# Neural-network predictions for real and hypothetical materials

ZrB12 on a Si(001) substrate
functional: ML-r²SCAN
interfacial energy per unit area (γ_int): 1.43 J/m^2

LaPd5 on a CdTe(001) substrate
functional: ML-r²SCAN
interfacial energy per unit area (γ_int): -0.22 J/m^2

VSi2 on ZnTe(001)
functional: ML-r²SCAN
interfacial energy per unit area (γ_int): 1.74 J/m^2

Mo2B on H-terminated diamond(111)
functional: ML-r²SCAN
interfacial energy per unit area (γ_int): 2.07 J/m^2